* K4ZnBi2 [C2221]: ML-r2SCAN and r2SCAN+rVV10 static k value 10
* AuTaO4 [Imma]: ML-r2SCAN+U, with HSE06's ε∞ static k value 20
* SrMnOTe [P21/m]: ML-r2SCAN and HSE06 static k value 10
* Mg3Zr3Al3V2P2Ir5 [F-43m]: ML-DFT (r2SCAN) static k value 37